# A fitted model's guesses

With ML-r2SCAN+rVV10, we obtain for a neutral O vacancy in YP$_3$O$_9$ [P2$_1$/m] (at the O-rich extreme) a formation energy of 4.01 eV.
With ML-r2SCAN+rVV10, we obtain for a neutral S vacancy in YMgTiS4 [Imma] (S-rich) a formation energy of 4.37 eV.
Calculations on a neutral O vacancy in C$_{17}$H$_{15}$ZnNO$_6$ [C2/c] (at the O-rich extreme) with ML-r2SCAN+rVV10 yield a formation energy of 3.71 eV.
Calculations on a neutral Mn vacancy in YMgMn2 [I4/mmm] (Mn-rich) with ML-DFT (r2SCAN) yield a formation energy of 0.95 eV.
Calculations on a neutral Ge vacancy in Ni$_2$PdGe$_4$ [R$\bar{3}$m] (at the Ge-rich extreme) with ML-DFT (r2SCAN) yield a formation energy of 1.16 eV.
With ML-r2SCAN+rVV10, we obtain for a neutral O vacancy in Gd$_2$SiO$_4$Te [Pbcm] (at the O-rich extreme) a formation energy of 6.04 eV.
With ML-DFT (r2SCAN), we obtain for a neutral Ti vacancy in Ti$_3$AlO$_2$ [P6$_3$/mmc] (at the Ti-rich extreme) a formation energy of 1.68 eV.
Calculations on a neutral O vacancy in Ba$_{31}$YO$_{31}$N [C2/m] (at the O-rich extreme) with ML-DFT (r2SCAN) yield a formation energy of 5.73 eV.
With ML-DFT (r2SCAN), we obtain for a neutral Mo vacancy in ScMoGe [P4/nmm] (at the Mo-rich extreme) a formation energy of 1.87 eV.
Calculations on a neutral Ag vacancy in Cd5Ag4Sn2Te3Se8 [P1] (Ag-rich) with ML-r2SCAN+rVV10 yield a formation energy of 0.64 eV.
With ML-DFT (r2SCAN), we obtain for a neutral O vacancy in CuCd3O6 [R3] (O-rich) a formation energy of -0.05 eV.
With ML-r2SCAN+rVV10, we obtain for a neutral Te vacancy in InTe [P$\bar{3}$m1] (at the Te-rich extreme) a formation energy of 2.24 eV.
With ML-DFT (r2SCAN), we obtain for a neutral C vacancy in Zr$_4$Al$_3$W$_8$AuC$_8$ [P6$_3$/mmc] (at the C-rich extreme) a formation energy of 0.76 eV.
Calculations on a neutral N vacancy in GaFe$_4$N$_3$ [P6$_3$/mmc] (at the N-rich extreme) with ML-DFT (r2SCAN) yield a formation energy of 0.38 eV.
Calculations on a neutral La vacancy in LaY$_2$Mg$_2$ [I4/mmm] (at the La-rich extreme) with ML-r2SCAN+rVV10 yield a formation energy of 2.11 eV.
With ML-DFT (r2SCAN), we obtain for a neutral Se vacancy in CuSeF [P-1] (Se-rich) a formation energy of 0.88 eV.